Estimated by a model fitted to DFT

Within ML-r2SCAN+rVV10, WN (0001) deposited on cubic GeTe (111) (remark: this method failed a lab check: work of separation) is found to have an interface separation energy of 1.85 J/m².
Ti5Al2C3 (0001) deposited on Ti2GaN (10-11) was studied in ML-r2SCAN+rVV10, where its interface separation energy equals 4 J/m².
Within ML-r2SCAN+rVV10, Ti8Se3 (20-1) deposited on VP (10-10) is found to have an interface separation energy of 4.24 J/m².
Pt2Si (112) deposited on Ti3Al (20-21) was studied in ML-r2SCAN+rVV10, where its interface separation energy equals 4.03 J/m².
Imm2 Cu2SnTe3(121) on Fm-3m PbSe(110) was studied in ML-r2SCAN+rVV10 (remark: this method failed a lab check: work of separation), where its interface separation energy equals 0.54 J/m².
I-42m Cu2WS4(001) on P42/nmc ZrO2(100) was studied in ML-r2SCAN+rVV10, where its interface separation energy equals 0.4 J/m².
MoO3 (100) deposited on Rb2PtS2 (011) was studied in ML-r2SCAN+rVV10, where its interface separation energy equals 0.64 J/m².
Within ML-r2SCAN+rVV10, Ti3InN (110) deposited on CuS2 (110) is found to have an interface separation energy of 4.94 J/m².